Machine-learning estimates, not calculations

4H-SiC, P-on-Si substitution next to one Be atom in an interstitial position
functional: estimated HSE06
remark: shallow levels aren't counted
+3/+1 level, VBM-referenced: 1.29 eV

monoclinic ZrO2 (space group P21/c), B_Zr-Ca_Zr complex
functional: ML-HSE06
remark: shallow levels aren't counted
transition level above valence band (-1/-3): 1.89 eV